formula & symmetry & theory & elastic shear modulus [GPa] \\
\hline
AgCsF$_{6}$Rh & P312, trigonal & ML-r²SCAN & 8 \\
N$_{3}$Pt$_{4}$ & I4/mmm, tetragonal & ML-r²SCAN & 82 \\
BaGa$_{8}$Se$_{14}$Sn & P2, monoclinic & ML-r²SCAN & 18 \\
Ag$_{2}$HIS & R3m, rhombohedral & ML-r2SCAN+rVV10 & 7 \\
AlGa3Sb3P & Pmn21 & ML-r2SCAN+rVV10 & 38 \\
Cu$_{2}$Mg$_{2}$PSTe$_{6}$Zr$_{3}$ & P3, trigonal & ML-r2SCAN+rVV10 & 27 \\
Rh2LaSi & P4/mmm & ML-r²SCAN & 50 \\
BCl$_{2}$CsMg$_{2}$O$_{3}$ & R32, rhombohedral & ML-r²SCAN & 16 \\
BaCo$_{2}$GeO$_{6}$ & Cmcm, orthorhombic & ML-r2SCAN+U+rVV10 & 56 \\
CeCsSe$_{4}$Si & P2$_{1}$2$_{1}$2$_{1}$, orthorhombic & ML-r²SCAN & 11 \\
Pd$_{5}$Rh$_{4}$ & R$\bar{3}$m, rhombohedral & ML-r2SCAN+rVV10 & 91 \\
CCo$_{2}$Lu$_{2}$MgO$_{10}$ & I$\bar{4}$2d, tetragonal & ML-r2SCAN+rVV10 & 56 \\